{"formula": "Sc₄Co₃Ni", "sg": "No. 123", "xc": "ML-r²SCAN", "cohesive energy per atom with spin-orbit coupling (SOC) [eV per atom]": 4.7}